Hg₃BeTe₄ (P4̄3m, no. 215) / ML-QSGW / estimated E_gap 1.2 eV
Pb3CuTi5O14 (C2/c) / ML-HSE / estimated E_gap 3.1 eV
BaMgCu6Hg8Se16 (P21/c) / ML-evGW0 / estimated E_gap 0.7 eV
Mn₃Bi₃Te₃Pb₄O₂₄ (Cmcm, no. 63) / ML-HSE / estimated E_gap 2.4 eV
CaCu₃Ag₈O₈ (P2₁/c, no. 14) / ML-HSE / estimated E_gap 1.7 eV
Sc2CdS4 (I-4m2) / ML-HSE / estimated E_gap 1.9 eV
KCeW₂O₈ (I4̄, no. 82) / ML-HSE / estimated E_gap 3.6 eV
KPbF₃ (Pnma, no. 62) / ML-HSE / estimated E_gap 5.1 eV
RbNiSbO₄ (P4₁22, no. 91) / ML-HSE / estimated E_gap 3.5 eV
Ba₂CoIr₃O₁₂ (C2/m, no. 12) / ML-HSE / estimated E_gap 0.0 eV
TlSi4Sb11O32 (P1) / ML-G0W0 with spin-orbit coupling / estimated E_gap 4.1 eV
Ti6TaPt5 (I4mm) / ML-HSE / estimated E_gap 0.0 eV
ZrSn₃O₈ (P2, no. 3) / ML-HSE / estimated E_gap 4.0 eV
B2H12O4S (P21/c) / ML-HSE / estimated E_gap 7.4 eV
C2S (Pbca, no. 61) / ML-HSE / estimated E_gap 6.3 eV
Si₆Ge₁₉C₂ (Fmm2, no. 42) / ML-GW (G₀W₀@r2SCAN) / estimated E_gap 0.9 eV
Fr₂YCuCl₆ (Fm3̄m, no. 225) / ML-HSE / estimated E_gap 4.5 eV
Ra₃(AsO₄)₂ (P3̄m1, no. 164) / ML-HSE / estimated E_gap 5.6 eV
Bi₇As₉O₂₄ (P1, no. 1) / ML-HSE / estimated E_gap 3.7 eV
BaCu2(VO4)2 (P-1) / ML-HSE / estimated E_gap 3.7 eV
Au₃RhTaTe₄ (P4̄3m, no. 215) / ML-HSE / estimated E_gap 0.0 eV
ZnZr₄N₆ (C2/m, no. 12) / ML-HSE / estimated E_gap 2.0 eV
CsPaCl₆ (C2/m, no. 12) / ML-HSE / estimated E_gap 4.2 eV
Gd8Sc7CoTe3O21 (C2/c) / ML-HSE / estimated E_gap 2.1 eV